# Values estimated by a neural network for known or invented materials (not calculations)

[ML-r2SCAN+rVV10 shifted to the HSE06 gap] C₂₄H₂₂CuCd₄O₄ [P1̄]: photon energy at which the direct absorption coefficient reaches 1 μm⁻¹ = 3.66 eV
[ML-r2SCAN shifted to the HSE06 gap + SOC] H₂ILiSe [Pmma]: photon energy at which the direct absorption coefficient reaches 1 μm⁻¹ = 4.27 eV
[ML-r2SCAN+rVV10 shifted to the HSE06 gap] AlCsP₂S₄Se₃ [C2]: photon energy at which the direct absorption coefficient reaches 1 μm⁻¹ = 3.19 eV
[ML-r2SCAN+rVV10 shifted to the HSE06 gap] gold phosphide (AuP) [Imma]: photon energy at which the direct absorption coefficient reaches 1 μm⁻¹ = 1.71 eV
[ML-r2SCAN+rVV10 shifted to the HSE06 gap] MgTl2Se4 [P-1]: photon energy at which the direct absorption coefficient reaches 1 μm⁻¹ = 1.22 eV
[ML-r2SCAN+rVV10 shifted to the HSE06 gap] Al₆Ga₄S₆Se₉ [Pmn2₁]: photon energy at which the direct absorption coefficient reaches 1 μm⁻¹ = 3.28 eV
[ML-r2SCAN+U shifted to the HSE06 gap] BiClFLaSe₂ [C222₁]: photon energy at which the direct absorption coefficient reaches 1 μm⁻¹ = 2.01 eV
[ML-r2SCAN+rVV10 shifted to the HSE06 gap] Na2Ag2HgBr6 [C2/m]: photon energy at which the direct absorption coefficient reaches 1 μm⁻¹ = 2.75 eV
[ML-r2SCAN+rVV10 shifted to the HSE06 gap] C14H16N2OPd [P-1]: photon energy at which the direct absorption coefficient reaches 1 μm⁻¹ = 3.72 eV
[ML-r2SCAN+rVV10 shifted to the HSE06 gap] Ca11H20N2O4 [P-1]: photon energy at which the direct absorption coefficient reaches 1 μm⁻¹ = 4.95 eV
[ML-r2SCAN shifted to the HSE06 gap] rubidium zinc fluoride (RbZn₂F₅) [C2/c]: photon energy at which the direct absorption coefficient reaches 1 μm⁻¹ = 7.39 eV
[ML-r2SCAN shifted to the HSE06 gap] Be2SeO [P-4m2]: photon energy at which the direct absorption coefficient reaches 1 μm⁻¹ = 5.19 eV
[ML-r2SCAN shifted to the HSE06 gap] Mg2V2O7 [P-1]: photon energy at which the direct absorption coefficient reaches 1 μm⁻¹ = 4.33 eV
[ML-r2SCAN+U shifted to the HSE06 gap] Ca₃Nb₂Ni₃O₁₄SnZn [P1̄]: photon energy at which the direct absorption coefficient reaches 1 μm⁻¹ = 4.44 eV
[ML-r2SCAN+rVV10 shifted to the HSE06 gap] C₁₈H₈Br₄O₂ [C2/m]: photon energy at which the direct absorption coefficient reaches 1 μm⁻¹ = 3.42 eV
[ML-r2SCAN+rVV10 shifted to the HSE06 gap] AsO₄SbZn [Pbam]: photon energy at which the direct absorption coefficient reaches 1 μm⁻¹ = 4.48 eV
[ML-r2SCAN shifted to the HSE06 gap] Rb3IrF6 [C2/m]: photon energy at which the direct absorption coefficient reaches 1 μm⁻¹ = 6.48 eV
[ML-r2SCAN+U shifted to the HSE06 gap] Ge₃Mn₂O₈ [P6₃mc]: photon energy at which the direct absorption coefficient reaches 1 μm⁻¹ = 3.97 eV
[ML-r2SCAN+rVV10 shifted to the HSE06 gap] H₁₆N₂O₂S₂Sn₁₈ [P1̄]: photon energy at which the direct absorption coefficient reaches 1 μm⁻¹ = 1.42 eV
[ML-r2SCAN+rVV10 shifted to the HSE06 gap] CaCl₁₀CuGdNaRe [R3m]: photon energy at which the direct absorption coefficient reaches 1 μm⁻¹ = 2.44 eV
[ML-r2SCAN+rVV10 shifted to the HSE06 gap] C₈H₁₀N₄O₄Se [P1̄]: photon energy at which the direct absorption coefficient reaches 1 μm⁻¹ = 3.39 eV
[ML-r2SCAN+rVV10 shifted to the HSE06 gap] C2H8AuClN4S2 [P21/m]: photon energy at which the direct absorption coefficient reaches 1 μm⁻¹ = 4.09 eV
[ML-r2SCAN shifted to the HSE06 gap] calcium cerium rhenium hydride (CaCeReH₆) [F4̄3m]: photon energy at which the direct absorption coefficient reaches 1 μm⁻¹ = 2.95 eV
[ML-r2SCAN+rVV10 shifted to the HSE06 gap] H₁₀O₈S [P4̄2₁c]: photon energy at which the direct absorption coefficient reaches 1 μm⁻¹ = 8.69 eV